formula	symmetry	functional	remark	predicted band gap E<sub>g</sub> [eV]
monoclinic lead selenite	P2<sub>1</sub>/m	ML-HSE06	-	4.1
Y7HfGeW7O32	P1	ML-HSE06	-	1.6
orthorhombic Ba<sub>5</sub>Ca<sub>5</sub>Ga<sub>2</sub>As<sub>12</sub>Pd<sub>2</sub>	Aea2	ML-HSE06	-	0.0
KCu2ScSb2S6	P-3	ML-HSEsol	-	2.0
orthorhombic Mn<sub>3</sub>Cr<sub>13</sub>	Amm2	ML-HSE06	-	0.0
Si30H30N6O4	C2	ML-HSE06	-	3.1
rhombohedral NaScTe<sub>2</sub>	R-3m	ML-GW (G0W0 from r2SCAN)	-	1.9
tetragonal CaCdO<sub>2</sub>	P4/mmm	ML-HSE06	-	1.8
tetragonal magnesium hydride	P4<sub>2</sub>/mnm	ML-GW (G0W0 from r2SCAN)	-	6.3
monoclinic C<sub>3</sub>H<sub>5</sub>BrN<sub>2</sub>O	P2<sub>1</sub>/c	ML-G0W0 with spin-orbit coupling	-	6.2
Ge13H14BrNO4	C2	ML-HSE06	-	2.8
monoclinic strontium cobaltite	Pc	ML-HSE06	-	2.4
orthorhombic Li<sub>3</sub>GaSiO<sub>5</sub>	Pna2<sub>1</sub>	ML-HSE06	-	6.1
tetragonal AgCo<sub>2</sub>AlS<sub>4</sub>	I-42m	ML-HSE06	-	2.6
TaNb6GeTeSe6	P-6	ML-HSE06	-	0.0
orthorhombic MnAlSnO<sub>5</sub>	Pnnm	ML-HSE06	-	3.3
monoclinic neodymium oxytungstate	P2/c	ML-HSE06	4f levels left out	4.7
triclinic NiCrO<sub>6</sub>	P-1	ML-HSE06	-	2.1
rhombohedral YRhO<sub>3</sub>	R-3	ML-HSE06	-	3.4
rhombohedral Cs<sub>2</sub>PbCdBr<sub>3</sub>I<sub>3</sub>	R3	ML-HSE06	-	2.9
monoclinic Ag<sub>2</sub>BeIrSe<sub>4</sub>	Pm	an ML model of an optimally tuned hybrid with spin-orbit coupling	-	0.6
cubic thallium metaphosphate	Fd-3m	ML-HSE06	-	4.7
monoclinic SbAsSe<sub>4</sub>	P2<sub>1</sub>/m	ML-DD-RSH-CAM with spin-orbit coupling	-	0.7
monoclinic CoNb<sub>2</sub>Se<sub>6</sub>	C2/m	ML-HSE06	-	0.0